Q: What does ML-HSE06 with spin–orbit coupling give for the junction between Zn₀.₅₆₂₅Mg₀.₄₃₇₅S₀.₆₈₇₅Se₀.₃₁₂₅ and GaP₀.₆₂₅Sb₀.₃₇₅, (001) orientation, at the in-plane lattice constant of ZnSe (remark: this method failed a lab check)?
A: The electron barrier from the first layer into the second is 0.05 eV.

Task: estimate the ML-HSE06 with spin–orbit coupling result for the junction between In₀.₃₇₅Ga₀.₆₂₅As₀.₁₂₅Sb₀.₈₇₅ and In₀.₆₂₅Al₀.₃₇₅As, (001) orientation, at the in-plane lattice constant of AlSb (remark: this method failed a lab check).
Answer: electron barrier from the first layer into the second -0.17 eV

Task: estimate the ML-HSE06 with spin–orbit coupling result for the junction between Al₀.₂₅Ga₀.₇₅As₀.₇₅Sb₀.₂₅ and Al₀.₆₈₇₅Ga₀.₃₁₂₅As, (001) orientation, at the in-plane lattice constant of In₀.₉₁₂₅Al₀.₀₈₇₅As (remark: this method failed a lab check).
Answer: electron barrier from the first layer into the second 0.26 eV

Q: What does ML-HSE06 with spin–orbit coupling give for the junction between In₀.₅Ga₀.₅As and AlAs, (001) orientation, at the in-plane lattice constant of InP (remark: this method failed a lab check)?
A: The electron barrier from the first layer into the second is 0.59 eV.

Q: What does ML-HSE06 with spin–orbit coupling give for the junction between CdS and In₀.₃₁₂₅Al₀.₆₈₇₅As₀.₃₇₅P₀.₆₂₅, (110) orientation, at the in-plane lattice constant of GaAs (remark: this method failed a lab check)?
A: The electron barrier from the first layer into the second is 0.78 eV.

Q: What does ML-HSE06 with spin–orbit coupling give for the junction between In₀.₇₅Al₀.₁₈₇₅Ga₀.₀₆₂₅As₀.₇₅Sb₀.₂₅ and CdSe, (110) orientation, at the in-plane lattice constant of ZnTe (remark: this method failed a lab check)?
A: The electron barrier from the first layer into the second is -0.06 eV.

Task: estimate the ML-HSE06 with spin–orbit coupling result for Al0.8125Ga0.1875P/In0.125Ga0.875As on Ge(110) (remark: this method failed a lab check).
Answer: electron barrier from the first layer into the second -0.03 eV

Q: What does ML-HSE06 with spin–orbit coupling give for the junction between Hg₀.₅₆₂₅Cd₀.₃₁₂₅Mg₀.₁₂₅S₀.₃₇₅Se₀.₆₂₅ and Cd₀.₁₈₇₅Mg₀.₈₁₂₅Se, (110) orientation, at the in-plane lattice constant of InP (remark: this method failed a lab check)?
A: The electron barrier from the first layer into the second is 1.44 eV.

Q: What does ML-HSE06 with spin–orbit coupling give for the junction between In₀.₅₆₂₅Al₀.₀₆₂₅Ga₀.₃₇₅As and In₀.₄₃₇₅Al₀.₁₈₇₅Ga₀.₃₇₅As, (001) orientation, at the in-plane lattice constant of InP (remark: this method failed a lab check)?
A: The electron barrier from the first layer into the second is 0.18 eV.

Task: estimate the ML-HSE06 with spin–orbit coupling result for the junction between Zn₀.₀₆₂₅Cd₀.₉₃₇₅Se and Hg₀.₂₅Cd₀.₅₆₂₅Mg₀.₁₈₇₅Se, (001) orientation, at the in-plane lattice constant of Zn₀.₀₆₂₅Cd₀.₉₃₇₅Se (remark: this method failed a lab check).
Answer: electron barrier from the first layer into the second -0.14 eV

Q: What does ML-HSE06 with spin–orbit coupling give for the junction between GaAs₀.₀₆₂₅Sb₀.₉₃₇₅ and In₀.₀₆₂₅Al₀.₈₇₅Ga₀.₀₆₂₅As, (001) orientation, at the in-plane lattice constant of GaAs (remark: this method failed a lab check)?
A: The electron barrier from the first layer into the second is -0.02 eV.

Task: estimate the ML-HSE06 with spin–orbit coupling result for GaP0.3125Sb0.6875/Zn0.625Cd0.375S0.0625Se0.9375 on Zn0.125Cd0.875Se(001) (remark: this method failed a lab check).
Answer: electron barrier from the first layer into the second -0.24 eV

Task: estimate the ML-HSE06 with spin–orbit coupling result for Sn/GaAs on Si0.5Ge0.5(001) (remark: this method failed a lab check).
Answer: electron barrier from the first layer into the second 0.04 eV

Task: estimate the ML-HSE06 with spin–orbit coupling result for the junction between In₀.₁₈₇₅Al₀.₈₁₂₅N and In₀.₀₆₂₅Al₀.₆₂₅Ga₀.₃₁₂₅N, (101̄0) orientation, at the in-plane lattice constant of AlN (remark: this method failed a lab check).
Answer: electron barrier from the first layer into the second 0.26 eV

Q: What does ML-HSE06 with spin–orbit coupling give for In0.1875Al0.75Ga0.0625As0.1875P0.8125/AlAs0.25P0.75 on Cd0.0625Mg0.9375Se(110) (remark: this method failed a lab check)?
A: The electron barrier from the first layer into the second is -0.11 eV.

Task: estimate the ML-HSE06 with spin–orbit coupling result for the junction between InP and Zn₀.₃₇₅Mg₀.₆₂₅Se, (110) orientation, at the in-plane lattice constant of InP (remark: this method failed a lab check).
Answer: electron barrier from the first layer into the second 0.50 eV

Q: What does ML-HSE06 with spin–orbit coupling give for the junction between Zn₀.₀₆₂₅Cd₀.₉₃₇₅Se and In₀.₃₁₂₅Ga₀.₆₈₇₅Sb, (001) orientation, at the in-plane lattice constant of AlAs (remark: this method failed a lab check)?
A: The electron barrier from the first layer into the second is 0.55 eV.

Q: What does ML-HSE06 with spin–orbit coupling give for MgS0.5Te0.5/GaSb on GaSb(001) (remark: this method failed a lab check)?
A: The electron barrier from the first layer into the second is -0.57 eV.

Q: What does ML-HSE06 with spin–orbit coupling give for the junction between In₀.₃₇₅Ga₀.₆₂₅As₀.₀₆₂₅Sb₀.₉₃₇₅ and In₀.₃₇₅Al₀.₆₂₅As₀.₆₂₅Sb₀.₃₇₅, (001) orientation, at the in-plane lattice constant of InP (remark: this method failed a lab check)?
A: The electron barrier from the first layer into the second is 0.19 eV.

Q: What does ML-HSE06 with spin–orbit coupling give for Hg0.5Cd0.5Te/Zn0.4375Mg0.5625Te on CdTe(001) (remark: this method failed a lab check)?
A: The electron barrier from the first layer into the second is 1.28 eV.

Q: What does ML-HSE06 with spin–orbit coupling give for the junction between Zn₀.₅₆₂₅Cd₀.₄₃₇₅Se and Cd₀.₅₆₂₅Mg₀.₄₃₇₅S₀.₁₈₇₅Se₀.₈₁₂₅, (001) orientation, at the in-plane lattice constant of InP (remark: this method failed a lab check)?
A: The electron barrier from the first layer into the second is 0.13 eV.

Q: What does ML-HSE06 with spin–orbit coupling give for the junction between GaAs₀.₄₃₇₅P₀.₅₆₂₅ and Al₀.₇₅Ga₀.₂₅P, (001) orientation, at the in-plane lattice constant of GaAs (remark: this method failed a lab check)?
A: The electron barrier from the first layer into the second is -0.46 eV.

Q: What does ML-HSE06 with spin–orbit coupling give for the junction between InP and In₀.₄₃₇₅Al₀.₅Ga₀.₀₆₂₅As, (001) orientation, at the in-plane lattice constant of AlAs (remark: this method failed a lab check)?
A: The electron barrier from the first layer into the second is 0.29 eV.

Task: estimate the ML-HSE06 with spin–orbit coupling result for GaAs0.875P0.125/GaAs on In0.1875Ga0.8125As(110) (remark: this method failed a lab check).
Answer: electron barrier from the first layer into the second -0.02 eV